SrPd8Cu4 in I4/mmm / ML-DFT (r2SCAN) / shear modulus G 43.9 GPa
Ag2GeTeSe2 in Imm2 / ML-DFT (r2SCAN) / shear modulus G 12.7 GPa
W6NiZn5 in Cmmm / ML-DFT (r2SCAN) / shear modulus G 87 GPa
Ru2Ta2Y in Cmmm / ML-DFT-PBEsol / shear modulus G 65 GPa